Estimates for ideal, clean interfaces

Crystal	Theory	Remark	Work of separation [J/m²]
cubic Laves phase YRh₂(111)/cubic SrPd₂(111)	ML-estimated r2SCAN+rVV10	-	3.4
cubic LuS(100)/cubic NbO(100)	ML-estimated r2SCAN+rVV10	-	1.8
hexagonal Be(101̄0)/hexagonal BeO(101̄0)	ML-estimated r2SCAN+rVV10	this method failed a lab check: work of separation	1.1
SiC(110) [F4̄3m]/rhombohedral double perovskite Ba₂BiSbO₆(112̄0)	ML-estimated r2SCAN+rVV10	-	2.1
Fe(110) on N-ended Ta2N(−12−11) (ε-Fe2N structure)	ML-estimated r2SCAN+rVV10	this method has passed no lab check, and failed one on pairs that react	3.8
Fm-3m LaBi(100) on Ccce AuSn4(001)	ML-estimated r2SCAN+rVV10	-	1
Pt(001)/W-terminated CuAl2-type W₂B(001) interface	ML-estimated r2SCAN+rVV10	this method has passed no lab check, and failed one on pairs that react	6.7
orthorhombic LaRh(010)/cubic Ca₃SnO(110)	ML-estimated r2SCAN+rVV10	this method failed a lab check: work of separation	0.9
tetragonal TiGa₃(101)/face-centered cubic Rh(100)	ML-estimated r2SCAN+rVV10	-	4.7
P213 RhSi(100) on F-43m YNiBi(110)	ML-estimated r2SCAN+rVV10	this method failed a lab check: work of separation	2.1
orthorhombic Ge₂ON₂(110)/tetragonal Bi₂O₂Se(112)	ML-estimated r2SCAN+rVV10	-	1.1
β-DyH₂(111)/cubic ScPdSb(110)	ML-estimated r2SCAN+rVV10	this method failed a lab check: work of separation	1.7
hexagonal Ta₂GaC(0001)/cubic GaN(111)A	ML-estimated r2SCAN+rVV10	this method failed a lab check: work of separation	5.2
Pmmn Cu3Ge(001) on I41/amd YSi2(001)	ML-estimated r2SCAN+rVV10	-	2.2
wolframite-type InNbO₄(111̄)/tetragonal Ag₂BaGeS₄(001)	ML-estimated r2SCAN+rVV10	-	0.7
CuZn(110)/C49-type HfSi₂(101) interface	ML-estimated r2SCAN+rVV10	this method has passed no lab check, and failed one on pairs that react	2.5
tetragonal BaSrTi₂O₆(100) [perovskite (110)]/orthorhombic Sb₂Se₃(100)	ML-estimated r2SCAN+rVV10	-	0.5
B2 PrHg(110)/orthorhombic Nb₅B₆(010)	ML-estimated r2SCAN+rVV10	-	2.9
trigonal Zr₅Te₆(101̄1)/trigonal Ag₂F(011̄1)	ML-estimated r2SCAN+rVV10	-	1.3
Fm-3m Na2S(110) on R-3m NiBr2(0001)	ML-estimated r2SCAN+rVV10	-	0.3
hexagonal Tm(0001)/hexagonal Pt₂B(101̄0)	ML-estimated r2SCAN+rVV10	-	4.6
cubic LaNi₂(100)/cubic ScPt(110)	ML-estimated r2SCAN+rVV10	-	2.5
Fm-3m SrO(100) on P-1 Mg2V2O7(001)	ML-estimated r2SCAN+rVV10	-	0.9
Pmmn Cu3Al(001) on I4/mmm VNi3(101)	ML-estimated r2SCAN+rVV10	-	4
C11b TaNi₂(001)/trigonal Sb₂Te(0001)	ML-estimated r2SCAN+rVV10	-	1.9
cubic ScPt₃(100)/MgCu2-type HfMo₂(100)	ML-estimated r2SCAN+rVV10	-	5.1
cubic YPo(100)/defect chalcopyrite ZnIn₂Te₄(001)	ML-estimated r2SCAN+rVV10	this method failed a lab check: work of separation	0.7
B2 NdHg(110)/tetragonal BiOCl(001)	ML-estimated r2SCAN+rVV10	this method failed a lab check: work of separation	0.8
rhombohedral RbTbS₂(101̄4)/rhombohedral RbTbSe₂(101̄4)	ML-estimated r2SCAN+rVV10	-	1
hexagonal Nb₂GaC(0001)/hexagonal LaCu₂(101̄1)	ML-estimated r2SCAN+rVV10	-	3.2
hexagonal Y₅Ge₃(101̄0)/hexagonal MoS₂(0001)	ML-estimated r2SCAN+rVV10	this method failed a lab check: work of separation	1.6
α-Ga(001)/trigonal Sb₂Te(0001)	ML-estimated r2SCAN+rVV10	-	0.7